At the ML-DD-RSH-CAM level, a C monovacancy (V_C) in aluminium carbide (Al4C3) in No. 166 (remark: further charges may be stable) shows a (0/+) defect level above the top of the valence band of 1.92 eV.

According to ML-DD-RSH-CAM, an O self-interstitial (O_i) in gadolinium pyrosilicate (Gd2Si2O7) in No. 12 (remark: further charges may be stable) has a (0/+) defect level above the top of the valence band of 2.32 eV.